formula, theory, energy per unit interface area [J m⁻²]
hafnium carbide on a boron phosphide (001) substrate, ML-r²SCAN, 1.47
Ru2B3 on Ga2AsSb(110), ML-r²SCAN, 1.05
Sr on InGaP2(110), ML-r²SCAN, -2.23
ZrCu5 on a gallium phosphide (001) substrate, ML-r²SCAN, 0.39
palladium monogermanide on a N-terminated diamond(001) substrate, ML-r²SCAN, 3.90
tungsten carbide on a boron arsenide (110) substrate, ML-r²SCAN, 2.73
tantalum disilicide on a gallium phosphide (110) substrate, ML-r²SCAN, 1.52
rhodium ditelluride on a germanium(111) substrate, ML-r²SCAN, 0.41
samarium on a Ga2AsSb(110) substrate, ML-r²SCAN, -3.10
Nb2Se3 on an AlGaSb2(110) substrate, ML-r²SCAN, 0.57
palladium monosilicide on an aluminum antimonide (001) substrate, ML-r²SCAN, 0.43
Ca5Si3 on a gallium nitride (0001) substrate, ML-r²SCAN, 0.87
TiPt3 on an indium arsenide (110) substrate, ML-r²SCAN, 0.83
tungsten diboride on a gallium nitride (000-1) substrate, ML-r²SCAN, 1.34
WRh3 on a β-Ga2O3(-201) substrate, ML-r²SCAN, 2.22
"YCu5 on a silicon(111) substrate, with Mg segregation", ML-r²SCAN, 0.26